Machine-learning estimates, not calculations

Pm-3m MgAu(111) on Fm-3m Rh(111) by estimated r2SCAN+rVV10 => work of separation per unit area 3.05 J/m^2
Sb2Te (0001) on a hexagonal Co (10-11) substrate by estimated r2SCAN+rVV10 => work of separation per unit area 1.75 J/m^2
CoGe (001) on a Cr5B3 (001) substrate by estimated r2SCAN+rVV10 => work of separation per unit area 5.04 J/m^2
Pt2Si3 (0001) on a MgAu (111) substrate by estimated r2SCAN+rVV10 => work of separation per unit area 2.06 J/m^2
Ibam V6Si5(010) on Fm-3m Cs2ZrCl6(100) by estimated r2SCAN+rVV10 (remark: this method failed a lab check: work of separation) => work of separation per unit area 0.29 J/m^2
P-3m1 PtTe2(0001) on P-3m1 MgAl2C2(0001) by estimated r2SCAN+rVV10 (remark: this method failed a lab check: work of separation) => work of separation per unit area 0.69 J/m^2
Nb2Se (100) on a ZrN (100) substrate by estimated r2SCAN+rVV10 => work of separation per unit area 2 J/m^2
tetragonal BaTiO3 (110) on a LiI (100) substrate by estimated r2SCAN+rVV10 => work of separation per unit area 0.69 J/m^2